Y2Co15Bi2 in R-3m, (11-20) surface by ML-r²SCAN => E$_{vac}$ − E$_F$ 3.95 eV
Lu2PdCo2 in Immm, (011) surface by ML-r²SCAN => E$_{vac}$ − E$_F$ 3.53 eV
Fe2PdNi in P2/m, (113) surface by ML-r²SCAN => E$_{vac}$ − E$_F$ 4.75 eV
chromium nitride (Cr$_4$N$_3$) in I4/mmm, (110) face by ML-PBEsol => E$_{vac}$ − E$_F$ 4.00 eV